Surrogate-model predictions (not calculations).

| Compound | Symmetry | Theory | ε2^inter(0.75 eV) |
|---|---|---|---|
| intermetallic Co3Pd | Pmm2 | ML-r2SCAN meta-GGA | 44.9 |
| intermetallic ZrTi2CoIr | R-3m | ML-r2SCAN meta-GGA | 38.4 |
| Mn2Fe3Si | P63/mmc | ML-r2SCAN meta-GGA | 53 |
| La2Pd4SnAl3 | P-4m2 | ML-r2SCAN meta-GGA | 52 |
| intermetallic BaMg3Rh2 | Cmcm | ML-r2SCAN meta-GGA | 42.9 |
| Nb3La8As5O6 | R-3m | ML-r2SCAN meta-GGA | 9.3 |
| LaCrTe3 (lanthanum chromium telluride) | Pm-3m | ML-r2SCAN meta-GGA | 9.7 |
| Sr4Ta25O40 (strontium tantalum oxide) | P2/m | ML-r2SCAN meta-GGA | 5.5 |
| intermetallic Sc4InAl3 | P4/mmm | ML-r2SCAN meta-GGA | 22.5 |
| ZnIn2Te2 | P21/m | ML-r²SCAN+rVV10 | 14.5 |
| Ga4GeAl | P2_1/m | ML-r2SCAN meta-GGA | 89 |
| Mg9Ga9Ni3Sn2W4 | P2/m | ML-r2SCAN meta-GGA | 46.6 |
| CaRu3C (calcium ruthenium carbide) | Pm-3m | ML-r2SCAN meta-GGA | 38.1 |
| Au5Al4 | I4/mmm | ML-r2SCAN meta-GGA | 57 |
| intermetallic Nb3Mo7 | C2/m | ML-r2SCAN meta-GGA | 34.3 |
| Ni2RhSi6 (nickel rhodium silicide) | Immm | ML-r2SCAN meta-GGA | 26.0 |